Surrogate-model predictions

[surrogate HSE06] 4H-SiC, nearest-neighbor pair of Mg substituting for Si and Ga on the C site (remark: shallow levels aren't counted): transition level below conduction band (-1/-2) = 0.98 eV
[estimated HSE06] HfO2 (Pca21), complex of Ta replacing a Hf atom and an extra, interstitial Mn atom: energy lowering upon pairing, Ta_Hf(+1) + Mn_i(+2) → Ta_Hf–Mn_i(+3) = -0.13 eV
[ML-predicted HSE06] β-Ga2O3, Ca at a site normally held by Ga as a nearest neighbour of one Sc atom in place of a host Ga atom: binding energy (positive if they attract) (between neutral defects) = 0.1 eV
[ML-HSE06] β-Si3N4, Ge replacing a Si atom beside Be on the Si site: binding energy in the neutral charge state = 0.15 eV
[ML-predicted HSE06] wurtzite GaN, vacancy of Ga next to interstitial K: complex binding energy for total charge -1 = 2.56 eV